According to ML-r²SCAN+rVV10 shifted to the HSE06 gap, cesium neptunate in I4/mmm, #139 has a refractive index at 589 nm (along c) of 1.99.

At the ML-r²SCAN shifted to the HSE06 gap level, TlSe<sub>2</sub>O<sub>6</sub> in R-3m, #166 shows a refractive index at 589 nm (along c) of 2.04.

At the ML-r²SCAN shifted to the HSE06 gap level, cobaltite (cobalt sulfarsenide) shows a refractive index at 589 nm (along c) of 4.90.

According to ML-r²SCAN shifted to the HSE06 gap, Bi2MgZrO6 in R3 has a refractive index at 589 nm (along c) of 2.29.

According to ML-r²SCAN shifted to the HSE06 gap, TlSm<sub>2</sub>CuS<sub>4</sub> in Cmcm, #63 has a refractive index at 589 nm (along c) of 2.85.

According to ML-r²SCAN+U shifted to the HSE06 gap, ZnCa<sub>4</sub>F<sub>12</sub> in C2/m, #12 has a refractive index at 589 nm (along c) of 1.77.

At the ML-r²SCAN+rVV10 shifted to the HSE06 gap level, TlO(OH) in Pmn21 shows a refractive index at 589 nm (along c) of 2.45.

At the ML-r²SCAN+rVV10 shifted to the HSE06 gap level, FrAlPo2 in I-42d shows a refractive index at 589 nm (along c) of 2.95.

At the ML-r²SCAN+U+rVV10 shifted to the HSE06 gap level, KTl2VF5 in Imm2 shows a refractive index at 589 nm (along c) of 1.82.

According to ML-r²SCAN shifted to the HSE06 gap, K2HgS6 in P-3m1 has a refractive index at 589 nm (along c) of 2.35.

At the ML-r²SCAN+rVV10 shifted to the HSE06 gap level, silicon ditelluride in Ibam, #72 shows a refractive index at 589 nm (along c) of 3.43.

According to ML-r²SCAN shifted to the HSE06 gap, CsLiMnS<sub>2</sub> in I-4m2, #119 has a refractive index at 589 nm (along c) of 2.09.

According to ML-r²SCAN shifted to the HSE06 gap with spin–orbit coupling, PbBeF4 in Pnma has a refractive index at 589 nm (along c) of 1.68.

At the ML-r²SCAN shifted to the HSE06 gap with spin–orbit coupling level, CsKSn<sub>2</sub>Bi<sub>2</sub> in P3m1, #156 shows a refractive index at 589 nm (along c) of 3.16.

According to ML-r²SCAN shifted to the HSE06 gap, ScIn<sub>2</sub>TaO<sub>6</sub> in P312, #149 has a refractive index at 589 nm (along c) of 2.24.

According to ML-r²SCAN shifted to the HSE06 gap, Y<sub>3</sub>InSe<sub>6</sub> in Cmc2<sub>1</sub>, #36 has a refractive index at 589 nm (along c) of 2.94.